CuBrCl (space group Cm, No. 8) by ML-r²SCAN+rVV10 => electron effective mass for density of states calculations 8.3 m₀
ordered Cs0.25K0.25Na0.5I (space group P2/m, No. 10) by ML-r²SCAN+rVV10 => energy separation ΔE to the next valence band 0.006 eV
ordered Mg0.5Zn0.5Se (space group P-4m2, No. 115) by ML-r²SCAN+rVV10 => highest phonon frequency ω_max 340 cm-1
Ta5Ru3 (space group Im-3m) by ML-r2SCAN => LSPR quality factor −ε′/ε″ (λ = 633 nm) 0.00
Y3Mn4Fe4ScO16 (space group P1, No. 1) by ML-r2SCAN => E(lowest non-FM order) − E(FM) -205 meV per magnetic atom
Bi3Se2S2 (space group C2/m, No. 12) by ML-r²SCAN+rVV10 => mean sound velocity vm 1.23 km/s
RuSiS (space group P2_1/c, No. 14), V_Ru^{0}, Ru-rich by ML-r2SCAN => unrelaxed E_form 3.83 eV
YMn2Zn2Ga2Ni2 (space group P2/m) by ML-r2SCAN => minimum unscreened plasma energy over polarizations 2.46 eV
HfAu6In (space group C2/m, No. 12) by ML-r2SCAN => net magnetization 0.000 μB/atom
Y21Fe8Sn7C12 (space group Fm-3m, No. 225) by ML-r2SCAN => log-log slope of magnetic moment versus volume 1.48
Ge3SiO8 (space group P3221), (20-21) surface, from the bulk band edges by ML-r2SCAN => CBM depth below vacuum 4.37 eV
Ba3Pd4In4 (space group Immm) by ML-r2SCAN => Debye temperature (ΘD) 178 K
TlZr5S8 (space group C2/m) by ML-r2SCAN => elastic tensor component C13 35 GPa
Ca2Zn3As2O2 (space group I4/mmm, No. 139) by ML-r2SCAN => reflectivity below the band gap 0.236
Ba3CdO4 (space group Pm-3m, No. 221) by ML-r²SCAN, of the electrons alone, at long wavelengths => double refraction 0.002
YSi3N5 (space group P2_12_12_1, No. 19) by ML-r2SCAN => me* along c 3.6 m₀